Estimated by a model fitted to DFT

Task: estimate the ML-estimated r2SCAN result for vacancy-assisted diffusion of substitutional Cd on Ga sites in GaAs (gallium arsenide) (F$\bar{4}$3m) (zinc-blende, -4 charge state).
Answer: migration barrier 2.07 eV

Q: What does ML-estimated HSE06 give for Cu on Al's site next to interstitial H in alpha-Al2O3 (R-3c) (remark: shallow levels aren't counted)?
A: The trap level E$_t$ − E$_v$ (-/3-) is 6.63 eV.

Task: estimate the ML-HSE06 result for C on N's site next to Ga on O's site in Si2N2O (Cmc21).
Answer: E$_{bind}$ for neutral defects (positive = bound) 1.5 eV

Q: What does ML-predicted HSE06 give for C on O's site next to Sb on Ga's site in β-Ga2O3 (C2/m)?
A: The E$_{bind}$ for C$_\text{O}^{0}$ + Sb$_\text{Ga}^{+}$ ⇌ (C$_\text{O}$-Sb$_\text{Ga}$)$^{+}$ (positive = bound) is 1.41 eV.

Task: estimate the surrogate r2SCAN result for Zr diffusing interstitially in SiO$_2$ (silica) (P3$_2$21) (α-quartz, neutral).
Answer: migration barrier 0.76 eV

Q: What does ML-r2SCAN give for vacancy-assisted diffusion of substitutional O on Si sites in SiC (silicon carbide) (P6$_3$mc) (4H, -1 charge state)?
A: The migration barrier is 6.35 eV.

Q: What does surrogate HSE06 give for a pair made of a Ge substitutional on Ga and a Ge substitutional on Ga in cubic gallium antimonide?
A: The E$_{bind}$ for neutral defects (positive = bound) is -0.21 eV.

Task: estimate the ML-estimated r2SCAN result for vacancy-assisted diffusion of substitutional Ni on Si sites in TiSi$_2$ (titanium disilicide) (Fddd) (C54).
Answer: migration barrier 1.14 eV

Task: estimate the estimated HSE06 result for O on Si's site next to interstitial K in zinc-blende SiGe (F-43m) (an ordered alloy).
Answer: E$_{bind}$ for neutral defects (positive = bound) 1.37 eV

Q: What does ML-estimated HSE06 give for Mn migration by the interstitial mechanism in HfO2 (Pca21) (polar orthorhombic, charge +4)?
A: The migration barrier is 2.93 eV.

Task: estimate the ML-HSE06 result for a pair made of a K substitutional on In and a Li substitutional on In in bixbyite indium oxide.
Answer: E$_{bind}$ for K$_\text{In}^{2-}$ + Li$_\text{In}^{2-}$ ⇌ (K$_\text{In}$-Li$_\text{In}$)$^{4-}$ (positive = bound) -1.19 eV

Task: estimate the ML-estimated r2SCAN result for vacancy-assisted diffusion of substitutional S on N sites in AlN (aluminum nitride) (P6$_3$mc) (wurtzite, +4 charge state).
Answer: migration barrier 3.12 eV

Q: What does ML-predicted HSE06 give for a pair made of an Y substitutional on Zn and a H interstitial in wurtzite zinc oxide?
A: The E$_{bind}$ for Y$_\text{Zn}^{+}$ + H$_\text{i}^{+}$ + 2 e⁻ ⇌ (Y$_\text{Zn}$-H$_\text{i}$)$^{0}$ (positive = bound) is -0.24 eV.

Task: estimate the surrogate HSE06 result for As on Al's site next to In on Al's site in zinc-blende AlAs (F-43m).
Answer: E$_{bind}$ for neutral defects (positive = bound) 0.1 eV

Q: What does estimated HSE06 give for Al on Ga's site next to Y on Ga's site in wurtzite GaN (P63mc)?
A: The E$_{bind}$ for neutral defects (positive = bound) is 0.03 eV.

Task: estimate the ML-HSE06 result for Li on Hf's site next to a vacancy of O in HfZrO4 (Pc) (an ordered alloy).
Answer: E$_{bind}$ for Li$_\text{Hf}^{3-}$ + V$_\text{O}^{2-}$ ⇌ (Li$_\text{Hf}$-V$_\text{O}$)$^{5-}$ (positive = bound) -0.55 eV

Q: What does ML-HSE06 give for a pair made of a Fe substitutional on Si and a N vacancy in β-silicon nitride?
A: The E$_{bind}$ for Fe$_\text{Si}^{+}$ + V$_\text{N}^{+}$ ⇌ (Fe$_\text{Si}$-V$_\text{N}$)$^{2+}$ (positive = bound) is 2.32 eV.

Q: What does ML-HSE06 give for As on Y's site next to Sn on Y's site in cubic Y2O3 (Ia-3) (remark: shallow levels aren't counted)?
A: The trap level E$_t$ − E$_v$ (3+/+) is 2.5 eV.

Q: What does estimated HSE06 give for a pair made of a B substitutional on Al and a Ga substitutional on La in rhombohedral lanthanum aluminate?
A: The E$_{bind}$ for Fermi energy at mid-gap (positive = bound) is 0.33 eV.

Q: What does ML-predicted HSE06 give for a pair made of an Y substitutional on La and a F interstitial in hexagonal lanthanum oxide (P$\bar{3}$m1)?
A: The E$_{bind}$ for Y$_\text{La}^{0}$ + F$_\text{i}^{-}$ ⇌ (Y$_\text{La}$-F$_\text{i}$)$^{-}$ (positive = bound) is 0.23 eV.

Task: estimate the surrogate r2SCAN result for Pt migration by the interstitial mechanism in BAs (F-43m) (zinc-blende, charge +2).
Answer: migration barrier 1.73 eV

Q: What does surrogate HSE06 give for a pair made of a Sb substitutional on Hf and a N interstitial in zircon-type hafnium silicate (remark: shallow levels aren't counted)?
A: The trap level E$_t$ − E$_v$ (+/0) is 2.45 eV.

Task: estimate the ML-HSE06 result for P on Si's site next to interstitial Co in diamond cubic Si (Fd-3m) (remark: shallow levels aren't counted).
Answer: trap level E$_t$ − E$_v$ (+/0) 0.85 eV

Q: What does estimated HSE06 give for a pair made of an In substitutional on B and a Lu substitutional on B in c-boron nitride?
A: The E$_{bind}$ for In$_\text{B}^{0}$ + Lu$_\text{B}^{0}$ ⇌ (In$_\text{B}$-Lu$_\text{B}$)$^{0}$ (positive = bound) is -0.13 eV.

Task: estimate the surrogate HSE06 result for Zr diffusing interstitially in ZnSe (zinc selenide) (F$\bar{4}$3m) (zinc-blende, +2 charge state).
Answer: migration barrier 1.35 eV

Task: estimate the ML-estimated HSE06 result for a pair made of a Lu substitutional on Zr and a Sc substitutional on Zr in monoclinic zirconia (P2$_1$/c).
Answer: E$_{bind}$ for Fermi energy at mid-gap (positive = bound) -0.15 eV

Q: What does ML-predicted HSE06 give for a pair made of a Mg substitutional on Be and a Ti substitutional on Be in wurtzite beryllium oxide?
A: The E$_{bind}$ for Mg$_\text{Be}^{0}$ + Ti$_\text{Be}^{2+}$ ⇌ (Mg$_\text{Be}$-Ti$_\text{Be}$)$^{2+}$ (positive = bound) is 0.04 eV.

Q: What does ML-HSE06 give for a pair made of an Al substitutional on Mo and a Se substitutional on S in 2H-molybdenum disulfide (P6$_3$/mmc) (remark: shallow levels aren't counted)?
A: The trap level E$_t$ − E$_v$ (-/2-) is 0.56 eV.

Q: What does ML-HSE06 give for a pair made of a Li substitutional on Sn and a Sn vacancy in rutile tin dioxide (remark: shallow levels aren't counted)?
A: The trap depth E$_c$ − E$_t$ (0/-) is 1.84 eV.

Task: estimate the ML-predicted HSE06 result for a pair made of a P substitutional on Sc and a W substitutional on Sc in cubic scandium oxide.
Answer: E$_{bind}$ for P$_\text{Sc}^{2-}$ + W$_\text{Sc}^{0}$ ⇌ (P$_\text{Sc}$-W$_\text{Sc}$)$^{2-}$ (positive = bound) 1.35 eV

Q: What does estimated HSE06 give for Ca on Zn's site next to F on O's site in InGaZnO4 (P2/m) (an ordered alloy)?
A: The E$_{bind}$ for neutral defects (positive = bound) is 0.18 eV.

Q: What does estimated r2SCAN give for vacancy-assisted diffusion of substitutional vanadium on Ti sites in TiC (titanium carbide) (Fm$\bar{3}$m) (rock-salt)?
A: The migration barrier is 4.99 eV.